Estimated by a model fitted to DFT

1. monoclinic HfO2, nearest-neighbour pair of N at an interstitial site and one Cu atom in an interstitial position: estimated HSE06 (remark: shallow levels aren't counted) energy of the +3/+2 transition above the valence band top 1.9 eV